Neither calculated nor measured, every value below is a machine-learned model's estimate of what the named method would find. Some random noise has been added.

Next is the Si-on-Ge substitution at the interface of V3Si on Ge(001) (remark: an idealized interface), where estimated r2SCAN puts the segregation energy (final minus initial energy as the dopant leaves the semiconductor interior for the best interface site) at about -0.67 eV.
Evaluating the pair binding energy for Ge at a site normally held by B paired with a single B vacancy at nearest-neighbour distance in BAs (remark: all defects neutral) with estimated HSE06 gives about 1.4 eV.
Using estimated HSE06, we find that the defect binding energy (pair and separate parts all uncharged, positive means bound) for interstitial W directly beside the Co_i defect in zinc-blende GaAs is 1.43 eV.
The defect-pair binding energy (all species neutral, positive for attraction) that estimated HSE06 assigns to the Cl_O substitutional defect adjacent to Fe substituting for Al in θ-Al2O3 is 2.2 eV.
System: Pd(111)/α-cristobalite-type SiO2(101) with Cl at 1/3 monolayer coverage between film and substrate (remark: not checked against measurements); functional: estimated r2SCAN; relaxed work of separation: 0.2 J/m².
Applied to a vacant site bordered by one Mg in substitutional positions in silicon with Mo at an interstitial site attached (remark: all defects neutral), estimated HSE06 gives the interstitial-to-cluster binding energy as about 2.6 eV.
Applied to one Fe atom in an interstitial position at the interface of Si(111) with an overlayer of ErBi (relaxed from COD 1539423) (remark: an idealized interface), estimated r2SCAN gives the bulk-to-interface transfer energy (dopant energy at the best interface site minus that in the semiconductor) as -1.2 eV.
The estimated r2SCAN+rVV10 functional places the relaxed separation work for the interface between W(110) and ZnO(10-10) (wurtzite structure) containing Cl at 0.43 monolayer coverage (remark: this method failed a lab check: a work of adhesion's change between two substrates) at 0.4 J/m2.
For Si (Fd-3m) containing an interstitial Cr atom attached to a vacancy decorated with one Sn on adjacent substitutional sites, estimated HSE06 gives the trapping energy (energy released when the neutral cluster binds one more neutral interstitial) as 2.3 eV.
Question: For a single Zn interstitial paired with B at an interstitial site at nearest-neighbour distance in bulk 2H-WS2, what is the pair binding energy (neutral charge states, negative if unbound) in estimated HSE06? Answer: 1.1 eV.
When Ti on Si(110) with an interstitial Pd atom at the interface (remark: an idealized interface) is treated with estimated r2SCAN, the interface segregation energy (lowest-energy interface site minus semiconductor bulk site) is -2.42 eV.
Estimated r2SCAN puts the impurity-modified work of separation for the NiAl(110)-on-Ti2N(110) (anti-rutile structure) interface carrying Al at 1/4 monolayer coverage (remark: not checked against measurements) at 2.2 J/m2.
For the relaxed separation work (lower of the values for leaving the impurity on the film or on the substrate) for Li(110) bonded to B-ended aluminium diboride-type TiB2(0001) with a sheet density of 1.3e15 S atoms per cm² in between (remark: this method has passed no lab check, and failed one on pairs that react), the estimated r2SCAN+rVV10 value is 0.3 J/m².
The estimated r2SCAN minimum segregation energy (interface minus semiconductor interior, at the most favourable site) for the Hf_i defect at the junction of Al and Ge(001) (remark: an idealized interface) is about -3.05 eV.
Question: For zinc-blende GaAs with Ag at an interstitial site sitting right next to a single N atom replacing As, what is the binding energy (drop in energy from two distant neutral defects to one neutral pair) in estimated HSE06? Answer: about 0.9 eV.
Entry for Re substituting for Si as a nearest neighbour of an extra vanadium atom between lattice sites in silicon (remark: all defects neutral): estimated HSE06 defect-pair binding energy = 2.21 eV.
When the N_Si substitutional defect placed at the Na-on-Si(110) interface (remark: an idealized interface) is treated with estimated r2SCAN, the segregation energy (best interface site versus semiconductor bulk, negative values favour pile-up) is about -2.2 eV.
